ML estimates for real and hypothetical materials (not simulated directly).

ML-r2SCAN run on Ta(Zr) alloy at 750 K finished: ΔG_seg at grain boundaries = -0.5 eV
ML-r²SCAN+rVV10 run on GeO2(10-10) (P3121) on a SiC2N4(100) (Pn-3m) substrate (remark: this method failed a lab check) finished: work of separation = 1.9 J/m²
ML-r2SCAN run on tetragonal Y2CoAgC in P4/mmm finished: K_0 = 104 GPa
ML-HSE06 run on SrSn2I6 in C2/m finished: estimated energy band gap = 2.8 eV
ML-r2SCAN run on rhombohedral BaCaPd4In2 in R3m, (11-20) face finished: surface formation energy = 0.9 J/m²
ML-r²SCAN+rVV10 with HSE06 band edges run on CaMnO3(010) (Pnma) grown on MoSe2(0001) (P63/mmc) finished: valence band offset (CaMnO3 relative to MoSe2) = -1.5 eV
ML-r2SCAN run on AcHf3C4 in I4/mmm, (100) surface finished: *H2O adsorption energy ΔE from r2SCAN = -0.8 eV
ML-r²SCAN and HSE06 run on monoclinic SrZnGa2S5 in P21 finished: low-frequency dielectric constant = 10
ML-HSE06 run on orthorhombic BaGe2O5 in Cmce, Co substitutional on Ge (remark: further charges may be stable) finished: (1+/0) charge transition level above the VBM = 0.4 eV
ML-HSE06 run on monoclinic LiEuTiZrO6 in Pc finished: ion-clamped dielectric constant = 4.5
ML-r2SCAN run on non-crystalline Si0.71B0.21Y0.08OxNy (N/(N+O) = 0.66) (remark: a learned potential made the glass) finished: static relative permittivity = 8
ML-r²SCAN+rVV10 run on Ta2Se/1L-SnSe contact finished: unrelaxed W_sep = 0.4 J/m²